Estimates for ideal, clean interfaces

| Formula | Method | Remark | Work of separation [J/m²] |
|---|---|---|---|
| bcc Na (110)/hexagonal PbI<sub>2</sub> (0001) [4H polytype] stack | ML-r²SCAN+rVV10 | this method failed a lab check: work of separation | 0.2 |
| CsCl-type LiTl (110)/orthorhombic Ag<sub>2</sub>GeO<sub>3</sub> (001) stack | ML-r²SCAN+rVV10 | this method failed a lab check: work of separation | 2.1 |
| cubic Fe (110)/cubic Ca (100) stack | ML-r²SCAN+rVV10 | - | 2.4 |
| trigonal PtS<sub>2</sub> (0001)/tetragonal BaTe<sub>2</sub> (100) stack | ML-r²SCAN+rVV10 | - | 0.4 |
| cubic V<sub>3</sub>Sb (111)/trigonal InSiTe<sub>3</sub> (0001) stack | ML-r²SCAN+rVV10 | this method failed a lab check: work of separation | 2.5 |
| cubic TaC (100)/hexagonal Ti<sub>2</sub>InN (0001) stack | ML-r²SCAN+rVV10 | - | 4 |
| MgO (110) (rock salt type)–Ca (111) interface | ML-r²SCAN+rVV10 | this method failed a lab check: a work of adhesion's change between two substrates | 1.7 |
| trigonal Ta<sub>2</sub>C (0001)/monoclinic As<sub>2</sub>Te<sub>3</sub> (100) stack | ML-r²SCAN+rVV10 | this method failed a lab check: work of separation | 3 |